Surrogate-model predictions

Within ML-estimated HSE06 hybrid DFT, a defect pair of a Ga-site vacancy and a Na interstitial (V_Ga–Na_i) in beta-Ga2O3 in C2/m (remark: shallow levels aren't counted) is found to have an E(+1/0) - E_VBM of 1.12 eV. A defect pair of a Ge-for-In substitution and P on the In site (Ge_In–P_In) in zinc-blende InP in F-43m was studied in estimated HSE06 hybrid DFT (remark: shallow levels aren't counted), where its E(+2/+1) - E_VBM equals 0.7 eV. Within ML-HSE06 hybrid DFT, a defect pair of substitutional F and substitutional vanadium in diamond cubic Si (remark: shallow levels aren't counted) is found to have an acceptor ionization energy (0/-1) of 1.02 eV. Within ML-estimated HSE06 hybrid DFT, W on Zr's site next to interstitial C in monoclinic ZrO2 in P21/c (remark: shallow levels aren't counted) is found to have an E(-1/-2) - E_VBM of 4.29 eV. Within ML-predicted HSE06 hybrid DFT, a defect pair of a N-for-O substitution and a Sn-for-Hf substitution (N_O–Sn_Hf) in monoclinic HfO2 in P21/c (remark: shallow levels aren't counted) is found to have an E(-1/-3) - E_VBM of 4.99 eV. Cl on O's site next to Ti on O's site in rutile TiO2 in P42/mnm was studied in ML-HSE06 hybrid DFT (remark: shallow levels aren't counted), where its E(+5/+3) - E_VBM equals 2.51 eV. Within ML-estimated HSE06 hybrid DFT, Ba on In's site next to Cd on In's site in bixbyite In2O3 in Ia-3 (remark: shallow levels aren't counted) is found to have an acceptor ionization energy (0/-1) of 1.04 eV. A defect pair of a C-site vacancy and a Li interstitial (V_C–Li_i) in 4H-SiC was studied in ML-estimated HSE06 hybrid DFT (remark: shallow levels aren't counted), where its acceptor ionization energy (0/-1) equals 2.14 eV. K on Mo's site next to Re on Mo's site in 2H-MoS2 in P63/mmc was studied in surrogate HSE06 hybrid DFT (remark: shallow levels aren't counted), where its acceptor ionization energy (0/-1) equals 0.41 eV. A defect pair of a P-for-Zn substitution and a Ti-for-Zn substitution (P_Zn–Ti_Zn) in zinc-blende ZnSe was studied in ML-estimated HSE06 hybrid DFT (remark: shallow levels aren't counted), where its E(+3/+2) - E_VBM equals 0.62 eV. Within estimated HSE06 hybrid DFT, Y on Si's site next to interstitial Li in β-Si3N4 in P63/m (remark: shallow levels aren't counted) is found to have an E(+1/0) - E_VBM of 0.37 eV. Within surrogate HSE06 hybrid DFT, a defect pair of a Na-for-Si substitution and an O-site vacancy (Na_Si–V_O) in alpha-quartz SiO2 in P3221 (remark: shallow levels aren't counted) is found to have an E(+1/-1) - E_VBM of 2.76 eV. Within estimated HSE06 hybrid DFT, a defect pair of substitutional O and substitutional Pd (O_C–Pd_C) in diamond (C) (remark: shallow levels aren't counted) is found to have an E(+2/+1) - E_VBM of 0.2 eV. Within surrogate HSE06 hybrid DFT, a defect pair of a Ge-for-Hf substitution and a N-for-O substitution (Ge_Hf–N_O) in ordered Hf0.5Zr0.5O2 in Pc (long-range-ordered alloy) (remark: shallow levels aren't counted) is found to have an E(+3/+1) - E_VBM of 2.05 eV. Within estimated HSE06 hybrid DFT, a defect pair of a B-for-La substitution and a Nb-for-La substitution (B_La–Nb_La) in hexagonal La2O3 (remark: shallow levels aren't counted) is found to have an E(-3/-4) - E_VBM of 5.19 eV. Within estimated HSE06 hybrid DFT, Nb on Ga's site next to Si on N's site in wurtzite GaN in P63mc (remark: shallow levels aren't counted) is found to have an E(+3/+2) - E_VBM of 0.24 eV.